ML estimates for possibly hypothetical materials (not first-principles results).

When AlGeTe (Pca2$_1$) is calculated with ML-PBEsol, the modulus of rigidity is 15.9 GPa.
When the interface of InAs with In$_{0.5625}$Al$_{0.4375}$P (substrate: GaSb(001)) is calculated with ML-HSE06 with spin–orbit coupling (remark: this method failed a lab check), the conduction band lineup (In$_{0.5625}$Al$_{0.4375}$P measured from InAs) is 0.83 eV.
We ran ML-r2SCAN with HSE06 band edges on $\mathrm{Li_{i}}$ in LiSiC$_2$ (I4$_1$/a) (remark: further charges may be stable) and found that its (+/0) level relative to the valence band maximum is 2.64 eV.
We ran ML-r2SCAN on the (100) surface of GaAlBi (P21/m) and found that its surface energy σ is 0.24 J m-2.
When the interface between crystalline Ta$_3$MoN$_4$ and a-ZrO$_2$, with 2 O/nm² at the interface is calculated with ML-r2SCAN (remark: a learned potential made the glass; this method failed a lab check), the effective work function is 4.23 eV.
When P vacancy in MgP2 (C2/c) is calculated with ML-HSE06 (remark: further charges may be stable), the (0/-) level relative to the valence band maximum is 1.30 eV.
We ran ML-r2SCAN+rVV10 on Li2C2N8·2H2O (P-1) (remark: without LO-TO splitting) and found that its highest optical phonon frequency at Γ is 3457 cm-1.
When Pb$_3$Sb$_2$Te$_2$S$_4$ (R$\bar{3}$m) is calculated with ML-r2SCAN+rVV10, the hole effective mass m$_h$* is 0.250 m_0.